Estimates, from a fitted model

For each compound: ML-estimated Debye temperature [K]; ML-estimated Young's modulus [GPa]
intermetallic Fe2Bi (Fddd) | 220 92
Zn3Ag6P | 200 77
potassium lithium antimonide (K3Li3Sb2) | 236 28.4
FeOPYb | 333 147
CGeNi2 | 425 192
CeGe2Ir | 236 124
barium antimonide (BaSb3) | 172 47.1
barium erbium selenide (Ba3Er3Se7) | 210 67
intermetallic Ti3Al0.6Fe0.4 | 397 146
lanthanum selenide (LaSe3) | 216 64
intermetallic LuTaV | 183 91
intermetallic CuIn2Zn | 236 73
cerium zinc cadmium antimonide (CeZn0.007Cd0.693Sb2) | 205 77
intermetallic Hf0.71Mo0.29 | 200 111
Gd2InPt2 | 205 110
lanthanum ytterbium germanide (La3Yb4Ge6) (Pnma) | 232 88
EuHg3 | 132 45.2
BaSc2MnO5 | 450 172
intermetallic Zr3Bi | 183 107
lutetium nickel silicide (LuNi3Si2) | 413 204
intermetallic DyOs2 | 266 209
intermetallic LuIrBi | 191 125
SrAs3 | 233 60
Sr5In4Bi5 | 147 46.2